Note: every value here is a machine-learned estimate of the named method's result; none was calculated or measured. Some random noise has been added.

In the case of a single Pt interstitial trapped by the Se2V cluster in diamond-cubic Ge (Fd-3m, no. 227) (remark: all defects neutral), the incremental interstitial binding energy from ML-predicted HSE06 is about 2.5 eV.
The ML-predicted r2SCAN number for the interfacial segregation energy of Sn substituting for Si sitting between the HfNi2Si2 (relaxed from COD 1539240) film and the Si(111) surface (remark: an idealized interface) is -0.4 eV.
Checked the ML-predicted HSE06 E_b (neutral defects, isolated defects minus complex) for Ba on Ge's site next to Te on Ge's site in diamond-cubic Ge (Fd-3m) and got about 2.2 eV.
Applied to Ga on B's site next to O on N's site in h-BN (P63/mmc), ML-predicted HSE06 gives the binding energy E$_{b}$ (energy released on pairing) for neutral defects as 2.0 eV.
Going by ML-predicted HSE06, the binding energy (positive if they attract) (between neutral defects) for a nearest-neighbor P_O–Zn_i pair in fluorite ceric oxide should be 2.4 eV.
For the work of adhesion (energy per area to part the interface into relaxed surfaces, leaving the impurity where the energy is lower) of Ag(111) bonded to Mo-terminated Mo3Si(001) with 7.7 Mg atoms per square nanometre in between (remark: this method has passed no lab check, and failed one on pairs that react), ML-predicted r2SCAN+rVV10 yields 1.9 J/m2.
For the work of separation (relaxed, with the impurity staying on whichever surface gives the lower energy) for the Cr(110)/ZnO(10-10) boundary decorated with 3.0 atoms of Cl per square nanometre (remark: this method failed a lab check: a work of adhesion's change between two substrates), the ML-predicted r2SCAN+rVV10 value is 0.9 J/m2.
For the H_{i}-Li_{i} associate in indium phosphide, the complex binding energy for neutral pair from neutral constituents (positive if bound) at the ML-predicted HSE06 level of theory is 1.1 eV.
When Ti(0001) on WC-terminated W2C(110) with F at a coverage of 0.55 ML between them (remark: not checked against measurements) is treated with ML-predicted r2SCAN, the work of adhesion (energy per area to part the interface into relaxed surfaces, leaving the impurity where the energy is lower) is about 2.8 J/m2.
Within the ML-predicted HSE06 approximation, the binding energy of the complex for neutral defects (> 0 is attractive) for the In-Ru pair (In_Si–Ru_Si) in zinc-blende Si0.5Ge0.5 (No. 216, compositionally ordered alloy) takes the value -0.06 eV.
Method: ML-predicted r2SCAN+rVV10; property: relaxed adhesion energy (work per area to split the interface, minimized over which surface keeps the impurity); structure: Os(0001) bonded to CaF2(111) with N impurities at 3.4e14 cm⁻² in between (remark: this method failed a lab check: a work of adhesion's change between two substrates); value: about 0.60 J/m2.
The predicted E_bind (positive means attraction) for neutral pair from neutral constituents for a vacancy of O next to Zn on Be's site in wurtzite BeO (P63mc), using ML-predicted HSE06, is 0.5 eV.
